Machine-learning estimates, not calculations

Q: What does surrogate r²SCAN+rVV10 give for the yttrium orthovanadate (100)–Pt<sub>3</sub>Sn(111) interface (remark: this method failed a lab check: a work of adhesion's change between two substrates)?
A: The work of interfacial separation per unit area is 0.63 J/m2.